Estimates, from a fitted model

# ML-estimated Debye temperature [kelvin]
C0.97H0.03N1.02 (Fm-3m) 1400
LaIrP$_{3}$ (I4mm, no. 107) 360
LaCu$_{0.97}$Sb$_{1.8}$P$_{0.2}$ 240
Gd$_{3}$Mg 180
Ca$_{3}$Ir(CO)$_{3}$ 330
Zr$_{0.0784}$Zn$_{0.58}$Ni$_{0.44}$Pt$_{0.9016}$ 280
SrGeS$_{2}$ 260
Au$_{0.94}$Fe$_{0.06}$ 160
Bi$_{1.37}$Sb$_{0.11}$Si$_{0.44}$Pt 180
Te0.85O0.15 150
Hf$_{2}$Ni$_{12}$Sb$_{7}$ 320
Sr$_{2}$Te$_{2}$RuO$_{8}$ 300
AsRhSe 380
PtSi$_{2}$ 360
YZnNi 290
TaSnN$_{2}$ 320
Mn$_{2.09}$Nb$_{0.06}$B$_{2}$Ir$_{5}$ 300
Pr$_{5}$CAl$_{3}$ 240
Hf$_{2}$FeP 340
Hf$_{2}$Cu$_{3}$Ge$_{4}$ 350
Nb2Pt 320
Sr$_{3}$Zn$_{0.96}$Ni$_{0.04}$PtO$_{6}$ 390
LaBiTeSO (P4/nmm, no. 129) 200
Ti$_{0.5}$Zr$_{0.5}$B$_{2}$ 1000